Compound & Space group & Functional & Remark & Result \\
\hline
Cu2CdSiS4 & P-1, no. 2 & ML-r2SCAN+rVV10 & - & ΔHf -0.61 eV per atom \\
amorphous Hf0.8B0.2O1.38N0.35 on 4H-SiC & - & ML-r2SCAN with hybrid band edges & a learned potential made the glass; this method failed a lab check & band offset CBM(Hf0.8B0.2O1.38N0.35) − CBM(4H-SiC) 0.62 eV \\